Properties predicted by machine learning (not simulated directly)

The (01-1) surface of CuAuF5 (space group P-1) (from the bulk band edges) was studied in ML-DFT-r2SCAN, where its ionization potential equals 7.84 eV.
The (100) surface of BaGaAlO4 (space group C2) was studied in ML-DFT-r2SCAN, where its ionization potential equals 5.12 eV.
Cs2(HPO3)F2 (space group Pnma) (300 K) was studied in ML-r2SCAN+U, where its κ_lat without phonon-isotope scattering equals 0.55 W/(m·K).
The (10-1) surface of Cu2HgGeSe3S (space group Cm) was studied in ML-r2SCAN+rVV10, where its E_surf equals 0.54 J/m².